compound; symmetry; case; functional; result
PbAuO₂; Cmcm; -; ML-r2SCAN; electronic contribution to the dielectric constant from r2SCAN 7.2
NaSr3SiS3; Pban; (100) surface; ML-r2SCAN; E_surf 0.4 J/m2
KIn₂GaNiSe₆; Cm; -; ML-GW (G₀W₀@HSE06); estimated VBM–CBM gap 2.1 eV
Au(111) contact to monolayer ZrS₃; -; -; ML-r2SCAN+rVV10; rigid work of separation 0.5 J/m2